crystal & functional & remark & Schottky barrier height for electrons [eV] \\
\hline
ZrPd3 on GaAs(001) & ML-r2SCAN with HSE06 band edges & this method failed a lab check & 0.64 \\
film of VCoSi on β-Ga$_{2}$O$_{3}$ ($\bar{2}$01) & ML-r2SCAN with HSE06 band edges & this method failed a lab check & -0.03 \\
film of Sc$_{3}$CoC$_{4}$ on 4H-SiC (0001) & ML-r2SCAN with HSE06 band edges & this method failed a lab check & 1.29 \\
film of Ca$_{5}$Si$_{3}$ on c-BN (001) & ML-r2SCAN with HSE06 band edges & this method failed a lab check & 3.26 \\